Surrogate-model predictions for real and hypothetical materials (not calculations).

AgAlS2(101)/FeGa3(101) was studied in ML-r2SCAN+rVV10 with HSE06 band edges, where its valence band offset ΔEv (positive if lower in FeGa3) equals -1.16 eV. Within ML-r2SCAN+rVV10 with HSE06 band edges, orthorhombic BaTiO3(100)/hexagonal BN(0001) is found to have a valence band offset ΔEv (positive if lower in BN) of -0.52 eV. Pnma YF3(010) on P3221 SiO2(01-11), fit 3 was studied in ML-r2SCAN+rVV10 with HSE06 band edges, where its valence band offset ΔEv (positive if lower in SiO2) equals -1.71 eV. Ag5SbS4(010)/LaVO4(001) was studied in ML-r2SCAN+rVV10 with HSE06 band edges, where its valence band offset ΔEv (positive if lower in LaVO4) equals 2.65 eV. Within ML-r2SCAN+rVV10 with HSE06 band edges, RbO(001)/Cs2HgO2(110), lattice match 3 is found to have a valence band offset ΔEv (positive if lower in Cs2HgO2) of 2.04 eV. P43212 ZnP2(001) on Pnma Sb2S3(100) was studied in ML-r2SCAN+rVV10 with HSE06 band edges, where its valence band offset ΔEv (positive if lower in Sb2S3) equals 0.55 eV. RbSmSe2(10-11)/As2Te3(001) was studied in ML-r2SCAN+rVV10 with HSE06 band edges (remark: 4f levels left out), where its valence band offset ΔEv (positive if lower in As2Te3) equals -0.80 eV. WSe2(0001)/SnTe(100), lattice match 2 was studied in ML-r2SCAN+rVV10 with HSE06 band edges, where its valence band offset ΔEv (positive if lower in SnTe) equals -0.93 eV. SnF4(001)/ScF3(100) was studied in ML-r2SCAN+rVV10 with HSE06 band edges, where its valence band offset ΔEv (positive if lower in ScF3) equals -0.33 eV. GaAs(110)/trigonal GeO2(10-10) was studied in ML-r2SCAN+rVV10 with HSE06 band edges, where its valence band offset ΔEv (positive if lower in GeO2) equals 3.32 eV. Within ML-r2SCAN+rVV10 with HSE06 band edges, SrN2O6(100)/CaGeN2(001) is found to have a valence band offset ΔEv (positive if lower in CaGeN2) of -3.18 eV. NdAlO3(0001)/MgCN2(01-12) was studied in ML-r2SCAN+rVV10 with HSE06 band edges (remark: 4f levels left out), where its valence band offset ΔEv (positive if lower in MgCN2) equals -1.61 eV. Within ML-r2SCAN+rVV10 with HSE06 band edges, R-3m NiCl2(0001) on P63mc ZnO(0001)A is found to have a valence band offset ΔEv (positive if lower in ZnO) of -1.25 eV. LaScO3(001)/RbF(100) was studied in ML-r2SCAN+rVV10 with HSE06 band edges, where its valence band offset ΔEv (positive if lower in RbF) equals 3.35 eV. Ca3AsN(100)/ZnSe(110) was studied in ML-r2SCAN+rVV10 with HSE06 band edges, where its valence band offset ΔEv (positive if lower in ZnSe) equals 1.30 eV. Within ML-r2SCAN+rVV10 with HSE06 band edges, R-3m NaTlO2(10-14) on R-3c AlF3(10-14) is found to have a valence band offset ΔEv (positive if lower in AlF3) of 4.00 eV. P63mc InN(10-10) on I-42d CuBSe2(110) was studied in ML-r2SCAN+rVV10 with HSE06 band edges, where its valence band offset ΔEv (positive if lower in CuBSe2) equals -0.67 eV. In2Se3(10-10)/Mg2SiO4(010) was studied in ML-r2SCAN+rVV10 with HSE06 band edges, where its valence band offset ΔEv (positive if lower in Mg2SiO4) equals 2.30 eV. Y2O3(110)/MgB7(011) was studied in ML-r2SCAN+rVV10 with HSE06 band edges, where its valence band offset ΔEv (positive if lower in MgB7) equals -2.86 eV. Lu2WO6(101)/AlAsO4(01-12) was studied in ML-r2SCAN+rVV10 with HSE06 band edges, where its valence band offset ΔEv (positive if lower in AlAsO4) equals 0.75 eV. Within ML-r2SCAN+rVV10 with HSE06 band edges, Ge(111)/monoclinic Ga2O3(100) is found to have a valence band offset ΔEv (positive if lower in Ga2O3) of 3.65 eV. Within ML-r2SCAN+rVV10 with HSE06 band edges, Sr2ZnN2(001)/WSe2(0001) is found to have a valence band offset ΔEv (positive if lower in WSe2) of 0.73 eV. Cu2HgGeS4(001)/MgAl2O4(100) was studied in ML-r2SCAN+rVV10 with HSE06 band edges, where its valence band offset ΔEv (positive if lower in MgAl2O4) equals 3.10 eV. Within ML-r2SCAN+rVV10 with HSE06 band edges, P4mm PbTiO3(100) on Pm-3m SrZrO3(100) is found to have a valence band offset ΔEv (positive if lower in SrZrO3) of 0.86 eV. Fm-3m CdF2(111) on P63/mmc MoTe2(0001) was studied in ML-r2SCAN+rVV10 with HSE06 band edges, where its valence band offset ΔEv (positive if lower in MoTe2) equals -4.08 eV. Within ML-r2SCAN+rVV10 with HSE06 band edges, MgTiO3(10-14)/CuGaSe2(110) is found to have a valence band offset ΔEv (positive if lower in CuGaSe2) of -3.45 eV. Within ML-r2SCAN+rVV10 with HSE06 band edges, R-3m NaYS2(0001) on F-43m ZnTe(111)B is found to have a valence band offset ΔEv (positive if lower in ZnTe) of -1.57 eV. trigonal SiO2(10-10)/RuSb2(010) was studied in ML-r2SCAN+rVV10 with HSE06 band edges, where its valence band offset ΔEv (positive if lower in RuSb2) equals -3.67 eV. cubic BN(110)/C-type Sm2O3(110) was studied in ML-r2SCAN+rVV10 with HSE06 band edges (remark: 4f levels left out), where its valence band offset ΔEv (positive if lower in Sm2O3) equals 1.12 eV. CuGaS2(110)/Ca2SnO4(111) was studied in ML-r2SCAN+rVV10 with HSE06 band edges, where its valence band offset ΔEv (positive if lower in Ca2SnO4) equals 2.17 eV. CaO(100)/Al4C3(0001) was studied in ML-r2SCAN+rVV10 with HSE06 band edges, where its valence band offset ΔEv (positive if lower in Al4C3) equals -2.29 eV. Within ML-r2SCAN+rVV10 with HSE06 band edges, LaNbO4(010)/La4Ti3O12(10-14) is found to have a valence band offset ΔEv (positive if lower in La4Ti3O12) of -0.71 eV.